Compound  Space group  Functional  Hydrostatic d coefficient magnitude [pC/N]
Fr2RbNbTe4  I-42m  ML-r2SCAN+rVV10 and r2SCAN  0.49